Neural-network predictions for real and hypothetical materials (not calculations):

With ML-HSE06 + SOC, we obtain for In0.5Al0.1875Ga0.3125As/In0.9375Al0.0625As0.3125P0.6875 on InP(001) (remark: this method failed a lab check) a valence band offset of In₀.₅Al₀.₁₈₇₅Ga₀.₃₁₂₅As with respect to In₀.₉₃₇₅Al₀.₀₆₂₅As₀.₃₁₂₅P₀.₆₈₇₅ of 0.19 eV.
With ML-HSE06 + SOC, we obtain for In0.4375Ga0.5625As/In0.5Al0.5As on GaAs(001) (remark: this method failed a lab check) a valence band offset of In₀.₄₃₇₅Ga₀.₅₆₂₅As with respect to In₀.₅Al₀.₅As of 0.27 eV.
With ML-HSE06 + SOC, we obtain for In₀.₅Al₀.₅As₀.₅Sb₀.₅/In₀.₆₂₅Ga₀.₃₇₅As₀.₈₁₂₅Sb₀.₁₈₇₅ grown on GaAs(001) (remark: this method failed a lab check) a valence band offset of In₀.₅Al₀.₅As₀.₅Sb₀.₅ with respect to In₀.₆₂₅Ga₀.₃₇₅As₀.₈₁₂₅Sb₀.₁₈₇₅ of 0.07 eV.
With ML-HSE06 + SOC, we obtain for InₓGa₁₋ₓAs (x = 0.5)/ZnS₁₋ₓSeₓ (x = 0.625) grown on Zn₀.₆₈₇₅Cd₀.₃₁₂₅S(001) (remark: this method failed a lab check) a valence band offset of In₀.₅Ga₀.₅As with respect to ZnS₀.₃₇₅Se₀.₆₂₅ of 1.35 eV.
Calculations on CdSe/CdₓMg₁₋ₓSe (x = 0.875) grown on InAs(001) with ML-HSE06 + SOC (remark: this method failed a lab check) yield a valence band offset of CdSe with respect to Cd₀.₈₇₅Mg₀.₁₂₅Se of 0.08 eV.
With ML-HSE06 + SOC, we obtain for GaP/InₓGa₁₋ₓAs (x = 0.625) grown on In₀.₂₅Ga₀.₇₅As(001) (remark: this method failed a lab check) a valence band offset of GaP with respect to In₀.₆₂₅Ga₀.₃₇₅As of -0.29 eV.
Calculations on GaAs₁₋ₓSbₓ (x = 0.3125)/Al₀.₃₁₂₅Ga₀.₆₈₇₅As₀.₄₃₇₅Sb₀.₅₆₂₅ grown on ZnSe(001) with ML-HSE06 + SOC (remark: this method failed a lab check) yield a valence band offset of GaAs₀.₆₈₇₅Sb₀.₃₁₂₅ with respect to Al₀.₃₁₂₅Ga₀.₆₈₇₅As₀.₄₃₇₅Sb₀.₅₆₂₅ of -0.11 eV.
Calculations on In₀.₃₁₂₅Al₀.₆₈₇₅As₀.₀₆₂₅P₀.₉₃₇₅/GaAs₁₋ₓPₓ (x = 0.3125) grown on GaAs(001) with ML-HSE06 + SOC (remark: this method failed a lab check) yield a valence band offset of In₀.₃₁₂₅Al₀.₆₈₇₅As₀.₀₆₂₅P₀.₉₃₇₅ with respect to GaAs₀.₆₈₇₅P₀.₃₁₂₅ of -0.69 eV.
With ML-HSE06 + SOC, we obtain for In₀.₁₈₇₅Al₀.₇₅Ga₀.₀₆₂₅As₀.₉₃₇₅P₀.₀₆₂₅/In₀.₆₈₇₅Ga₀.₃₁₂₅As₀.₃₁₂₅P₀.₆₈₇₅ grown on GaAs(001) (remark: this method failed a lab check) a valence band offset of In₀.₁₈₇₅Al₀.₇₅Ga₀.₀₆₂₅As₀.₉₃₇₅P₀.₀₆₂₅ with respect to In₀.₆₈₇₅Ga₀.₃₁₂₅As₀.₃₁₂₅P₀.₆₈₇₅ of -0.19 eV.
With ML-HSE06 + SOC, we obtain for Cd₀.₅₆₂₅Mg₀.₄₃₇₅Se₀.₆₈₇₅Te₀.₃₁₂₅/In₀.₂₅Al₀.₇₅As₀.₆₂₅Sb₀.₃₇₅ grown on GaSb(110) (remark: this method failed a lab check) a valence band offset of Cd₀.₅₆₂₅Mg₀.₄₃₇₅Se₀.₆₈₇₅Te₀.₃₁₂₅ with respect to In₀.₂₅Al₀.₇₅As₀.₆₂₅Sb₀.₃₇₅ of -0.96 eV.
Calculations on ZnSe₁₋ₓTeₓ (x = 0.75)/Al₀.₅₆₂₅Ga₀.₄₃₇₅As₀.₈₁₂₅Sb₀.₁₈₇₅ grown on In₀.₁₂₅Al₀.₈₇₅As(001) with ML-HSE06 + SOC (remark: this method failed a lab check) yield a valence band offset of ZnSe₀.₂₅Te₀.₇₅ with respect to Al₀.₅₆₂₅Ga₀.₄₃₇₅As₀.₈₁₂₅Sb₀.₁₈₇₅ of 0.04 eV.
Calculations on In0.0625Al0.25Ga0.6875As/Al0.1875Ga0.8125As0.75P0.25 on GaAs(110) with ML-HSE06 + SOC (remark: this method failed a lab check) yield a valence band offset of In₀.₀₆₂₅Al₀.₂₅Ga₀.₆₈₇₅As with respect to Al₀.₁₈₇₅Ga₀.₈₁₂₅As₀.₇₅P₀.₂₅ of 0.09 eV.
With ML-HSE06 + SOC, we obtain for AlAs0.8125Sb0.1875/Si on GaAs(110) (remark: this method failed a lab check) a valence band offset of AlAs₀.₈₁₂₅Sb₀.₁₈₇₅ with respect to Si of -0.09 eV.
Calculations on Sn/Ge₁₋ₓSnₓ (x = 0.125) grown on GaP₀.₅Sb₀.₅(001) with ML-HSE06 + SOC (remark: this method failed a lab check) yield a valence band offset of Sn with respect to Ge₀.₈₇₅Sn₀.₁₂₅ of -0.08 eV.
With ML-HSE06 + SOC, we obtain for AlₓGa₁₋ₓSb (x = 0.375)/InₓAl₁₋ₓAs (x = 0.6875) grown on GaAs(110) (remark: this method failed a lab check) a valence band offset of Al₀.₃₇₅Ga₀.₆₂₅Sb with respect to In₀.₆₈₇₅Al₀.₃₁₂₅As of 0.89 eV.
Calculations on Si/MgS grown on ZnSe(001) with ML-HSE06 + SOC (remark: this method failed a lab check) yield a valence band offset of Si with respect to MgS of 2.30 eV.
With ML-HSE06 + SOC, we obtain for Si0.28125Ge0.71875/Si0.34375Ge0.65625 on Si0.25Ge0.75(110) (remark: this method failed a lab check) a valence band offset of Si₀.₂₈₁₂₅Ge₀.₇₁₈₇₅ with respect to Si₀.₃₄₃₇₅Ge₀.₆₅₆₂₅ of 0.05 eV.
Calculations on GaAs/GaAs₁₋ₓPₓ (x = 0.1875) grown on GaP(001) with ML-HSE06 + SOC (remark: this method failed a lab check) yield a valence band offset of GaAs with respect to GaAs₀.₈₁₂₅P₀.₁₈₇₅ of 0.12 eV.
Calculations on AlₓGa₁₋ₓN (x = 0.6875)/InₓAl₁₋ₓN (x = 0.25) grown on Al₀.₇₅Ga₀.₂₅N(0001) with ML-HSE06 + SOC (remark: this method failed a lab check) yield a valence band offset of Al₀.₆₈₇₅Ga₀.₃₁₂₅N with respect to In₀.₂₅Al₀.₇₅N of -0.42 eV.
With ML-HSE06 + SOC, we obtain for AlₓGa₁₋ₓAs (x = 0.9375)/In₀.₄₃₇₅Al₀.₄₃₇₅Ga₀.₁₂₅As₀.₈₇₅P₀.₁₂₅ grown on GaAs(001) (remark: this method failed a lab check) a valence band offset of Al₀.₉₃₇₅Ga₀.₀₆₂₅As with respect to In₀.₄₃₇₅Al₀.₄₃₇₅Ga₀.₁₂₅As₀.₈₇₅P₀.₁₂₅ of -0.37 eV.
With ML-HSE06 + SOC, we obtain for Al₀.₃₇₅Ga₀.₆₂₅As₀.₆₂₅P₀.₃₇₅/In₀.₆₂₅Al₀.₀₆₂₅Ga₀.₃₁₂₅As₀.₆₂₅P₀.₃₇₅ grown on GaAs(001) (remark: this method failed a lab check) a valence band offset of Al₀.₃₇₅Ga₀.₆₂₅As₀.₆₂₅P₀.₃₇₅ with respect to In₀.₆₂₅Al₀.₀₆₂₅Ga₀.₃₁₂₅As₀.₆₂₅P₀.₃₇₅ of -0.30 eV.
With ML-HSE06 + SOC, we obtain for In₀.₀₆₂₅Al₀.₆₈₇₅Ga₀.₂₅N/InₓAl₁₋ₓN (x = 0.1875) grown on GaN(0001) (remark: this method failed a lab check) a valence band offset of In₀.₀₆₂₅Al₀.₆₈₇₅Ga₀.₂₅N with respect to In₀.₁₈₇₅Al₀.₈₁₂₅N of -0.10 eV.
With ML-HSE06 + SOC, we obtain for Al0.5625Ga0.4375N/In0.1875Al0.5625Ga0.25N on GaN(10−10) (remark: this method failed a lab check) a valence band offset of Al₀.₅₆₂₅Ga₀.₄₃₇₅N with respect to In₀.₁₈₇₅Al₀.₅₆₂₅Ga₀.₂₅N of -0.14 eV.
Calculations on ZnSe0.6875Te0.3125/In0.625Ga0.375P on GaAs(001) with ML-HSE06 + SOC (remark: this method failed a lab check) yield a valence band offset of ZnSe₀.₆₈₇₅Te₀.₃₁₂₅ with respect to In₀.₆₂₅Ga₀.₃₇₅P of 0.13 eV.
Calculations on Al₀.₇₅Ga₀.₂₅As₀.₄₃₇₅Sb₀.₅₆₂₅/InₓAl₁₋ₓP (x = 0.5) grown on Al₀.₆₈₇₅Ga₀.₃₁₂₅As(001) with ML-HSE06 + SOC (remark: this method failed a lab check) yield a valence band offset of Al₀.₇₅Ga₀.₂₅As₀.₄₃₇₅Sb₀.₅₆₂₅ with respect to In₀.₅Al₀.₅P of 1.18 eV.
With ML-HSE06 + SOC, we obtain for MgSe/In₀.₅₆₂₅Ga₀.₄₃₇₅As₀.₆₂₅P₀.₃₇₅ grown on InP(110) (remark: this method failed a lab check) a valence band offset of MgSe with respect to In₀.₅₆₂₅Ga₀.₄₃₇₅As₀.₆₂₅P₀.₃₇₅ of -1.76 eV.
With ML-HSE06 + SOC, we obtain for CdSe/Cd0.4375Mg0.5625Se on InP(001) (remark: this method failed a lab check) a valence band offset of CdSe with respect to Cd₀.₄₃₇₅Mg₀.₅₆₂₅Se of 0.47 eV.
With ML-HSE06 + SOC, we obtain for Zn0.25Cd0.75Te/CdTe on CdTe(001) (remark: this method failed a lab check) a valence band offset of Zn₀.₂₅Cd₀.₇₅Te with respect to CdTe of 0.05 eV.
Calculations on AlₓGa₁₋ₓAs (x = 0.25)/GaAs₁₋ₓPₓ (x = 0.4375) grown on Al₀.₁₈₇₅Ga₀.₈₁₂₅As(001) with ML-HSE06 + SOC (remark: this method failed a lab check) yield a valence band offset of Al₀.₂₅Ga₀.₇₅As with respect to GaAs₀.₅₆₂₅P₀.₄₃₇₅ of -0.02 eV.
Calculations on AlₓGa₁₋ₓN (x = 0.4375)/InₓAl₁₋ₓN (x = 0.375) grown on ZnO(0001) with ML-HSE06 + SOC (remark: this method failed a lab check) yield a valence band offset of Al₀.₄₃₇₅Ga₀.₅₆₂₅N with respect to In₀.₃₇₅Al₀.₆₂₅N of -0.19 eV.
Calculations on GaSb/AlₓGa₁₋ₓP (x = 0.125) grown on GaAs₀.₃₇₅P₀.₆₂₅(001) with ML-HSE06 + SOC (remark: this method failed a lab check) yield a valence band offset of GaSb with respect to Al₀.₁₂₅Ga₀.₈₇₅P of 1.75 eV.
With ML-HSE06 + SOC, we obtain for In₀.₃₇₅Ga₀.₆₂₅As₀.₃₁₂₅P₀.₆₈₇₅/InₓAl₁₋ₓP (x = 0.5625) grown on GaAs(001) (remark: this method failed a lab check) a valence band offset of In₀.₃₇₅Ga₀.₆₂₅As₀.₃₁₂₅P₀.₆₈₇₅ with respect to In₀.₅₆₂₅Al₀.₄₃₇₅P of 0.42 eV.